Surrogate-model predictions

* P-62m TaN(10-10) on R-3 MgTiO3(0001): ML-predicted r²SCAN+rVV10 (remark: this method failed a lab check: work of separation) ideal work of separation 2.4 J/m²
* anti-ThCr2Si2-type Gd2BiO2(101)/orthorhombic IrGe(001) interface: ML-predicted r²SCAN+rVV10 ideal work of separation 1.6 J/m²
* P21/m HfSe3(001) on I4/mmm XeF2(101): ML-predicted r²SCAN+rVV10 ideal work of separation 0.2 J/m²
* cubic Fe(110)/face-centered cubic Pt(100) interface: ML-predicted r²SCAN+rVV10 ideal work of separation 5.3 J/m²
* hexagonal Re(0001)/tetragonal Ba2ZrO4(110) interface: ML-predicted r²SCAN+rVV10 (remark: this method failed a lab check: work of separation) ideal work of separation 1.4 J/m²
* cubic ZrOS(100)/cubic TiPtSn(100) interface: ML-predicted r²SCAN+rVV10 ideal work of separation 1.5 J/m²
* P6/mmm ThNi2(10-11) on Pm-3n Mo3Ga(100): ML-predicted r²SCAN+rVV10 ideal work of separation 3.8 J/m²
* cubic TiN(100)/hexagonal Tc(0001) interface: ML-predicted r²SCAN+rVV10 ideal work of separation 2.9 J/m²
* Ba(110) on HfO2(210) (polar orthorhombic hafnia structure): ML-predicted r²SCAN+rVV10 (remark: this method failed a lab check: a work of adhesion's change between two substrates) ideal work of separation 1.3 J/m²
* Ca(001)–4H-type SiC(10−10) interface: ML-predicted r²SCAN+rVV10 (remark: this method failed its lab check) ideal work of separation 2.7 J/m²
* B1 ThSe(100)/cubic GaSb(100) interface: ML-predicted r²SCAN+rVV10 (remark: this method failed a lab check: work of separation) ideal work of separation 1.6 J/m²
* Be(0001) on MgTiO3(10−14) (ilmenite structure): ML-predicted r²SCAN+rVV10 (remark: this method failed a lab check: a work of adhesion's change between two substrates) ideal work of separation 1.1 J/m²